- MgSe2 (Pa-3), Br on Se's site: ML-HSE06 hybrid DFT (remark: further charges may be stable) E(+/0) - E_VBM 0.6 eV
- HfP2S6 (Fdd2, orthorhombic), arsenic substituting for sulfur (As_S): ML-HSE06 hybrid DFT (remark: further charges may be stable) E(+/0) - E_VBM 0.9 eV